1. W [Im-3m], dilute V solute: ML-DFT (r2SCAN) solution enthalpy referenced to the pure solute element -0.37 eV
2. face-centered cubic rhodium, isolated In solute atom: ML-DFT (r2SCAN) solution enthalpy referenced to the pure solute element -0.41 eV
3. face-centered cubic silver, isolated Mg solute atom: ML-DFT (r2SCAN) solution enthalpy referenced to the pure solute element -0.55 eV
4. fcc gold, isolated Al solute atom: ML-DFT (r2SCAN) solution enthalpy referenced to the pure solute element -0.82 eV
5. Hf [P63/mmc], dilute Sn solute: ML-DFT (r2SCAN) solution enthalpy referenced to the pure solute element -0.83 eV
6. tantalum [#229], isolated Ni solute atom: ML-DFT (r2SCAN) solution enthalpy referenced to the pure solute element 0.19 eV
7. titanium [#194], isolated Mn solute atom: ML-DFT (r2SCAN) solution enthalpy referenced to the pure solute element 0.12 eV